YF$_{3}$(010) contacted by IrO$_{2}$(100) was studied in ML-r2SCAN+rVV10 with HSE06 band edges (remark: this method failed a lab check), where its n-type SBH equals 4.8 eV.